Estimates, from a fitted model

# ML-estimated formation enthalpy [eV/atom]; ML-estimated rigidity modulus [GPa]; ML-estimated maximum zone-centre phonon frequency [cm⁻¹]; ML-estimated θ_D [kelvin]; ML-estimated elastic modulus [GPa]
CuHg2 = -0.01 17.5 158 144 49
Zr3Pt [P63/mmc] = -0.68 39.7 222 235 110
SrS4W = -1.14 14.6 486 208 38
CuF (copper(I) fluoride) = -1.20 14.3 282 233 37
Cd2Sn2Se3S3 = -0.57 18.0 309 200 47
In3Sn7 = -0.04 13.8 129 154 40
NaRuF5 = -2.28 15.0 668 278 39
Si3NiPdO9 = -2.30 63 1043 559 160